V₅RhPt₄(101) [P4/mmm]
functional: ML-r²SCAN
work function: 4.47 eV

Ti₂Pd₉Zn [P4/mmm]
functional: ML-r²SCAN
plasma frequency: 3.43 eV

β-Al₀.₅In₀.₂₅Ga₁.₂₅O₃/β-Ga₁.₂₅Al₀.₇₅O₃ heterojunction, pseudomorphic on β-Al₀.₇₅Ga₁.₂₅O₃(001)
functional: an ML model of a dielectric-dependent hybrid+SOC
remark: this method failed a lab check
hole barrier from the first layer into the second: 0.16 eV

amorphous Hf72Al28 oxynitride with 24% N
functional: ML-r2SCAN+rVV10
remark: a learned potential made the glass
Young's modulus: 163 GPa

Li₄Y₂TeS₄ [P1], native Li interstitial, at the chemical potential limit most favorable to the defect
functional: ML-r2SCAN with HSE06 band edges
remark: further charges may be stable
formation energy with Fermi level in mid gap: -0.44 eV

C₁₄H₁₀PdN₁₂O₂ [C2/c]
functional: ML-r2SCAN+rVV10
hole mass: 10.0 m_e

gallium arsenide/Ga₀.₉₃₇₅In₀.₀₆₂₅As heterojunction, pseudomorphic on Al₀.₄₃₇₅Ga₀.₅₆₂₅P(001)
functional: ML-HSE06+SOC
remark: this method failed a lab check
electron barrier from the first layer into the second: -0.09 eV

Sr₂AlIr₂Pt [Pmmm]
functional: ML-r²SCAN
bulk modulus: 103 GPa

ruthenium aluminide (100)/ScAl₃N₄ (010) [wurtzite (11-20)] Schottky contact
functional: ML-r2SCAN+rVV10 with HSE06 band edges
remark: this method failed a lab check
electron barrier: 2.61 eV

amorphous Cu73Zr10Si10Ti7 oxide
functional: ML-r2SCAN+rVV10
remark: a learned potential made the glass
density: 5.12 g/cm³

Mg₂Er/cadmium telluride (001) interface
functional: ML-r2SCAN with HSE06 band edges
remark: this method failed a lab check; 4f levels left out
electron barrier: 0.06 eV

Y₂ThCu₄Si₂Pd₂ [Fm3̄m]
functional: ML-r²SCAN
bulk modulus: 118 GPa

vanadium diselenide/ML gallium telluride contact
functional: ML-r2SCAN+rVV10 with HSE06 band edges
remark: this method failed a lab check
electron barrier: 1.41 eV

Al0.75Ga0.25N/Mg0.375Zn0.625O on GaN(0001)
functional: ML-HSE06+SOC
remark: this method failed a lab check
hole barrier from the first layer into the second: -0.15 eV

amorphous Si0.7Al0.3O1.59N0.18 on GaN
functional: ML-r2SCAN with hybrid band edges
remark: a learned potential made the glass; this method failed a lab check
electron barrier: 3.69 eV

dimolybdenum nitride/silicon (100) interface
functional: ML-r2SCAN with HSE06 band edges
remark: this method failed a lab check
electron barrier: 0.56 eV

hafnium (0001) deposited on Mg-terminated magnesium diboride (0001) (aluminium diboride structure)
functional: ML-r2SCAN+rVV10
remark: this method failed a lab check
work of separation: 3.00 J/m²

amorphous As89Sc11 oxynitride with 22% N
functional: an ML model of a learned potential
density: 3.98 g/cm³

Ca₄IrGa₃ [Pmm2]
functional: ML-r²SCAN
plasma frequency: 3.28 eV

niobium dihydride/boron phosphide (001) interface
functional: ML-r²SCAN
interface energy: 1.16 J/m²

Rb₃Au₂TlBi₂ [Pm], temperature: 300
functional: ML-r2SCAN+rVV10
mean lattice thermal conductivity with one isotope of each element at 300 K by the Boltzmann equation in r2SCAN: 0.39 W/(m K)

ScLa₂N₂ [P3̄m1]
functional: ML-r2SCAN+D4
estimated band gap: 0.00 eV

cesium hydride (100)/tetragonal barium titanate (210) interface
functional: ML-r2SCAN+rVV10
remark: this method failed a lab check
work of separation: 1.16 J/m²

TcRu₃ [Pmma]
functional: ML-r²SCAN
shear modulus: 211 GPa